ML-r²SCAN predicts that Hf2O2 [P2/m] (remark: without LO-TO splitting) has a highest zone-center phonon of 536 cm-1.

ML-r²SCAN gives Al<sub>2</sub>SiBi<sub>2</sub>C<sub>4</sub> [R3] (remark: without LO-TO splitting) a highest zone-center phonon of 875 cm-1.